A fitted model's guesses for possibly hypothetical materials (not first-principles results)

Calculations on Rb₂Mg₂₅H₅₂ (I-42m, tetragonal) with ML-r2SCAN+rVV10 yield a predicted band-gap energy of 3.56 eV.
With ML-r2SCAN meta-GGA, we obtain for Ti15V3Mo3Ir (P-6m2) a predicted band-gap energy of 0.00 eV.
With ML-r2SCAN meta-GGA, we obtain for Pt₃SnBi₅ (P31m, trigonal) a predicted band-gap energy of 0.00 eV.
With ML-r2SCAN meta-GGA, we obtain for Y₃Au₂Al₃ (P-62m, hexagonal) a predicted band-gap energy of 0.00 eV.
Calculations on Mg₃PPd₁₁Au (P4/mmm, tetragonal) with ML-r2SCAN meta-GGA yield a predicted band-gap energy of 0.00 eV.
With ML-r2SCAN meta-GGA, we obtain for LiBaAlH₆ (F-43m, cubic) a predicted band-gap energy of 3.00 eV.
With ML-r2SCAN+rVV10, we obtain for SrCoMgP (P4/nmm, tetragonal) a predicted band-gap energy of 0.00 eV.
With ML-r2SCAN meta-GGA, we obtain for GaSCl (P3₁, trigonal) a predicted band-gap energy of 3.49 eV.
Calculations on ZnW₈O₁₀ (I4₁, tetragonal) with ML-r2SCAN+U yield a predicted band-gap energy of 1.22 eV.
Calculations on Ba4MgSn3O12 (Im-3m) with ML-r2SCAN meta-GGA yield a predicted band-gap energy of 0.00 eV.
Calculations on Mg₂Ni₂Cu (P4/mbm, tetragonal) with ML-r2SCAN meta-GGA yield a predicted band-gap energy of 0.00 eV.
With ML-r2SCAN meta-GGA, we obtain for Mg₂Al₈Pt (C2/m, monoclinic) a predicted band-gap energy of 0.00 eV.